Note: every value here is a machine-learned estimate of the named method's result; none was calculated or measured. Some random noise has been added.

ML-HSE06 | the P$_\text{W}$–Sb$_\text{Se}$ pair in 2H-tungsten(IV) selenide | complex binding energy (neutral pair from neutral constituents, > 0 is attractive) | 0.62 eV
Within the ML-r2SCAN+rVV10 approximation, the relaxed work of adhesion for Rh(001) on fluorite-structured ThO2(111) with B at a dose of 7.4e14 cm^-2 between them (remark: this method failed a lab check: a work of adhesion's change between two substrates) takes the value about 1.59 J m⁻².
Modelling Zn occupying one Si site at the interface of Si(001) with an overlayer of a-Al0.6Nd0.4O1.5 (remark: an idealized interface; a learned potential made the glass) with ML-r2SCAN, one finds that the segregation energy is 0.1 eV.
The value we adopt for the ML-HSE06 binding energy of the complex (energy cost of separating the pair) for neutral defects of Pt on Be's site next to interstitial Ti in wurtzite BeO (P63mc) is about 3.89 eV.
Evaluating the segregation energy for one Fe atom in an interstitial position at the a-Al0.5Ca0.5O0.91N0.23/Si3Ge(001) interface (remark: an idealized interface; a learned potential made the glass) with ML-r2SCAN gives about 0.0 eV.
Method: ML-HSE06; property: binding energy (positive if they attract) (between neutral defects); structure: the F–Cu complex (F_O–Cu_Sn) in cassiterite (stannic oxide); value: 2.5 eV.
For the Fe(110)/Pt-terminated delafossite-structured PtCoO2(0001) interface after the addition of O at a coverage of 1/4 ML (remark: not checked against measurements), the work of separation after relaxation expected from ML-r2SCAN is 3.54 J m⁻².
If you need the segregation energy for an extra Na atom between lattice sites at the interface of In on Si(111) (remark: an idealized interface), ML-r2SCAN gives -1.7 eV.
In the ML-HSE06 description of the B_Sr-Zrᵢ associate in tetragonal SrTiO₃, the pairing energy for neutral defects (isolated defects minus complex) is about 3.4 eV.
ML-HSE06 predicts the interstitial trapping energy for diamond-cubic germanium (Fd-3m, no. 227) containing one Ni atom in an interstitial position attached to the vacancy-centred B2V cluster (remark: all defects neutral) to be 3.2 eV.
This section concerns Ti at the Sc position paired with Y at the Sc position (Ti<sub>Sc</sub>–Y<sub>Sc</sub>) in cubic Sc<sub>2</sub>O<sub>3</sub>, whose pairing energy (neutral pair from neutral constituents, positive = bound) in ML-HSE06 is 0.91 eV.
If ML-r2SCAN is used for a film of Rh(111) on Ga2O3(100) (β-gallia type) with 7.6 atoms of Cr per square nanometre at the interface (remark: not checked against measurements), the resulting interfacial work of separation is about 1.8 J m⁻².
Note on substitutional S on the Si site at an interface site in the W/Si(110) stack (remark: an idealized interface): segregation energy (negative when the best interface site is more stable than a site inside the semiconductor) with ML-r2SCAN is -2.0 eV.
The ML-HSE06 binding energy (positive if they attract) (between neutral defects) for interstitial Hf next to interstitial Na in alpha-quartz GeO2 (P3121) is about 0.3 eV.
